The following values are all machine-learning estimates of the named functional's results, rather than calculations or measurements. Some random noise has been added.

Here the work of separation (relaxed separated slabs minus the joined interface, per unit area, with the impurity on its preferred side) for Ir(111) in contact with rhombohedral MoB2-structured MoB2(10-14) across an interface containing 2.9 atoms/nm² of B (remark: this method has passed no lab check, and failed one on pairs that react) is given by ML-estimated r2SCAN+rVV10 as about 4.4 J m⁻².
Density functional theory with ML-estimated r2SCAN+rVV10 puts the work of adhesion (energy per area to part the interface into relaxed surfaces, leaving the impurity where the energy is lower) for a film of In(101) on rock salt-structured LiF(110) with 4.5e14 Mg atoms per square centimetre at the interface (remark: this method failed a lab check: a work of adhesion's change between two substrates) at 0.92 J m⁻².
Within the ML-estimated r2SCAN+rVV10 approximation, the relaxed work of separation (impurity left on the energetically preferred surface) for the Ru(0001)/HfO2(001) (tetragonal zirconia type) interface with 2.6e14 atoms/cm² of O (remark: this method failed a lab check: a work of adhesion's change between two substrates) takes the value about 2.2 J m⁻².
This section concerns Pt(001)/antifluorite-structured Li2O(110) with 3.4e14 atoms/cm² of Cl between film and substrate (remark: not checked against measurements), whose relaxed separation work (lower of the values for leaving the impurity on the film or on the substrate) in ML-estimated r²SCAN is about 0.15 J m⁻².
Estimated interfacial work of separation for a layer of W(110) on a substrate of rock salt-structured MgO(001) with 13.6 B atoms per square nanometre sandwiched between them (remark: this method failed a lab check: a work of adhesion's change between two substrates) (ML-estimated r2SCAN+rVV10): about 1.0 J m⁻².
We consider Ni(111) deposited over B at an areal density of 10.6 nm^-2 on fluorite-structured BaF2(111) (remark: not checked against measurements), for which the ML-estimated r²SCAN film-substrate work of separation (including relaxation, with the impurity remaining on the surface where it is more stable) is 0.4 J m⁻².
For In(101) on N-terminated ε-Fe2N-structured Ta2N(-12-11) with 3/4 ML of S between them (remark: not checked against measurements), the relaxed film-substrate work of separation at the ML-estimated r²SCAN level of theory is 0.0 J m⁻².
